Machine-learning estimates for materials that may not exist (not first-principles results)

Formula, Symmetry, Case, Method, Remark, Result
Au3Cu on diamond(111), -, -, ML-r²SCAN, -, areal energy density of the interface 4.0 J m⁻²
hexagonal InSe, "P63/mmc, no. 194", point defect Sn_In, "an ML model of the study of a defect (r2SCAN+rVV10, against HSE06's band edges)", further charges may be stable, mid-gap defect formation energy in the most favourable chemical-potential limit 0.5 eV
orthorhombic Hg3FeIn6Sc2Te16, "Cmcm, no. 63", -, ML-r2SCAN+rVV10, without LO-TO splitting, highest Γ-point phonon frequency 221 1/cm
Al0.125Ga0.875As0.625Sb0.375/Hg0.125Zn0.875Se heterostructure (substrate: Zn0.875Cd0.125Se(001)), -, -, ML-HSE06+SOC, this method failed a lab check, valence-band edge of Al0.125Ga0.875As0.625Sb0.375 above that of Hg0.125Zn0.875Se 1.2 eV
Cd3H3I2, I212121, -, ML-r²SCAN, -, hole effective mass m_h* 1.3 m0
non-crystalline Hf0.56Al0.28Si0.16O1.15N0.47, -, -, ML-r2SCAN+rVV10, a learned potential made the glass, formation energy per atom -2.9 eV atom⁻¹
orthorhombic TlRbTe(0 1 3) surface, "Pnma, no. 62", -, ML-r²SCAN, -, surface formation energy 0.2 J m⁻²
non-crystalline Nb2O5-HfO2-SiO2-Ta2O5 (molar ratio 20.8:34.9:30.9:13.4), -, -, ML-r²SCAN, a learned potential made the glass, DC dielectric constant 14